Surrogate-model predictions

- Ni₃Sn₄(201̄) (C2/m)/Rb₂PtS₂(011) (Immm) interface: ML-r2SCAN+rVV10 (remark: this method failed a lab check: work of separation) work of separation 0.55 J/m²
- P63/mcm Hf5Si3(0001) on R-3m MgAl2Se4(0001): ML-r2SCAN+rVV10 (remark: this method failed a lab check: work of separation) work of separation 0.78 J/m²
- W₅Si₃(101) (I4/mcm)/Pb(100) (Fm3̄m) interface: ML-r2SCAN+rVV10 work of separation 1.95 J/m²
- PtGe(011) (Pnma)/Tm₂O₂S(011̄1) (P3̄m1) interface: ML-r2SCAN+rVV10 (remark: this method failed a lab check: work of separation) work of separation 1.1 J/m²
- CuTe(001) (Pmmn)/TaO₂(100) (P4₂/mnm) interface: ML-r2SCAN+rVV10 work of separation 0.31 J/m²
- Pnma Sb2S3(101) on I-42d CuInS2(110): ML-r2SCAN+rVV10 work of separation 0.35 J/m²
- Cd(0001) (P6₃/mmc)/Ti₃AlN(111) (Pm3̄m) interface: ML-r2SCAN+rVV10 work of separation 2.2 J/m²
- NbGe₂(0001) (P6₂22)/Li(110) (Im3̄m) interface: ML-r2SCAN+rVV10 work of separation 1.91 J/m²
- Gd₂BiO₂(103) (I4/mmm)/Mo(110) (Im3̄m) interface: ML-r2SCAN+rVV10 work of separation 2.36 J/m²
- LiTl(100) (Pm3̄m)/Nb₃Sn(100) (Pm3̄n) interface: ML-r2SCAN+rVV10 work of separation 2.1 J/m²
- Pt(111) (Fm3̄m)/ZrH₂(112) (I4/mmm) interface: ML-r2SCAN+rVV10 work of separation 3.84 J/m²
- Y₄C₅(100) (Pbam)/Li(100) (Im3̄m) interface: ML-r2SCAN+rVV10 work of separation 1.41 J/m²